Machine-learning estimates for possibly hypothetical materials (not calculations).

VGe2 on InAs(001) was studied in ML-r²SCAN with HSE06 band edges (remark: this method failed a lab check), where its Φ_Bn equals -0.41 eV. The (121) surface of CaPdCu (space group Imma) was studied in ML-r2SCAN, where its work function Φ equals 3.20 eV.